Estimates, from a fitted model

# ML-estimated C_33 [GPa]; ML-estimated volume per atom [Å^3]; ML-estimated formation enthalpy [eV/atom]
LaAg4Al8: 170 17.93 -0.22
YAgF4: 130 13.87 -3.3
Zn0.5Ge0.5: 120 18.66 0.01
K3MnO5: 63 16.73 -1.7
TlF0.05Cl0.95O3: 40 17.08 -0.34
WC6: 541 8.34 0.04
HoCd: 90 25.3 -0.40
Tl2In2Ag2Se5: 57 26.8 -0.44